Neither calculated nor measured, every value below is a machine-learned model's estimate of what the named method would find. Some random noise has been added.

The surrogate r2SCAN dopant segregation energy (positive if the dopant prefers the semiconductor interior to every interface site) for P on a host lattice site at the interface of Si(110) with an overlayer of Ca5Ge3 (relaxed from COD 1525750) (remark: an idealized interface) is about -1.2 eV.
Surrogate r2SCAN predicts the best-site segregation energy (interface minus semiconductor interior) for the Ag interstitial at the Sc/Ge(110) interface (remark: an idealized interface) to be -2.3 eV.
If you need the relaxed work of separation for the Ni(001)/matlockite-structured BiOCl(001) junction incorporating an amount of H equivalent to 0.69 ML (remark: this method failed a lab check: a work of adhesion's change between two substrates), surrogate r2SCAN+rVV10 gives about 0.5 J m⁻².
The surrogate r2SCAN segregation energy (final minus initial energy as the dopant leaves the semiconductor interior for the best interface site) for an extra Fe atom between lattice sites at the interface of Ge(110) with an overlayer of La (fcc) (remark: an idealized interface) is -2.89 eV.
With the surrogate HSE06 functional, the cluster binding energy (isolated neutral vacancy and dopants minus the neutral cluster) for a monovacancy with three Zn and one Sn substituted in its first shell in diamond cubic Si (Fd-3m) works out to 6.40 eV.
[surrogate r2SCAN] The segregation energy (energy change on moving the dopant from inside the semiconductor to its most stable interface site) for Sn on a host lattice site in the interfacial region of Cu/Ge(110) (remark: an idealized interface) is -0.3 eV.
[surrogate r2SCAN] The work of separation (relaxed separated slabs minus the joined interface, per unit area, with the impurity on its preferred side) for the Pd(111)/B-type pentoxide-structured Nb2O5(111) interface after the addition of 8.9e14 atoms/cm² of B (remark: not checked against measurements) is about 1.2 J m⁻².
When the Bi(0001)/rock salt-structured VC(001) junction incorporating an amount of H equivalent to 1.83 ML (remark: not checked against measurements) is treated with surrogate r2SCAN, the relaxed separation work (lower of the values for leaving the impurity on the film or on the substrate) is 0.1 J m⁻².
Surrogate HSE06 puts the association energy (neutral pair from neutral constituents, isolated defects minus complex) for the complex formed by interstitial Fe and Pt incorporated on the In sublattice in cubic In2O3 at about 0.08 eV.
Density functional theory with surrogate r2SCAN puts the dopant segregation energy for Al occupying one Si site at the buried interface of Pt3In (relaxed from COD 9009698)-covered Si(001) (remark: an idealized interface) at -1.8 eV.
With surrogate r2SCAN, the relaxed film-substrate work of separation for the Bi(0001)-on-N-terminated TaN(10-12) (tungsten carbide type) interface carrying Cl at a dose of 1.1e15 cm^-2 (remark: not checked against measurements) is about 0.67 J m⁻².
The binding energy E$_{b}$ for neutral defects (energy cost of separating the pair) for the hydrogen-hafnium pair (H$_\text{i}$–Hf$_\text{i}$) in diamond cubic Si (Fd$\bar{3}$m), according to surrogate HSE06, is 2.0 eV.
Our surrogate HSE06 estimate of the binding energy of the complex for neutral pair from neutral constituents (positive means attraction) for a complex of Pd on a lattice site and H on a lattice site in Ge (germanium) is about 1.3 eV.
Within the surrogate HSE06 approximation, the pairing energy (neutral defects, positive if bound) for the (Ag_Zr + Sr_Hf) complex in HfZrO4 (No. 7, ordered alloy) takes the value -0.06 eV.
The short answer is that the surrogate HSE06 binding energy (positive if they attract) (between neutral defects) for Pt(Si)–H(i) in zincblende Si0.5Ge0.5 (alloy in an ordered configuration) is 1.88 eV.
When a layer of Pt(111) on a substrate of rhenium trioxide-structured ReO3(110) with a sheet density of 1.3e15 Cl atoms per cm² sandwiched between them (remark: this method has passed no lab check, and failed one on pairs that react) is treated with surrogate r2SCAN+rVV10, the work of separation (relaxed separated slabs minus the joined interface, per unit area, with the impurity on its preferred side) is 0.63 J m⁻².
The table lists the surrogate r2SCAN best-site segregation energy for one Mg atom in place of a host Si atom at the buried interface of Sc5Si3-covered SiGe(001) (remark: an idealized interface) as -1.92 eV.
